Estimates, from a fitted model

For each compound: ML-estimated band gap [electron volts]; ML-estimated bulk modulus [GPa]
Cl$_{4}$SeTl$_{6}$ [P4/mnc] 2.1, 20.6
Mo$_{0.26}$Si$_{0.74}$O$_{0.48}$Se$_{1.52}$ 1.9, 19.2
IrMnNa$_{6}$O$_{7}$ 0.80, 68
InO$_{6}$Pr$_{2}$Yb 3.3, 151
AuF$_{2.55}$O$_{0.45}$ 2.2, 31.5
Sm$_{3}$BN$_{0.6}$S$_{2.4}$O$_{3}$ [P-1] 2.5, 100
RbSr0.98Tm0.02I3 4.9, 13.5
Ag3SBr0.44I0.56 [Pm-3m] 1.0, 44.5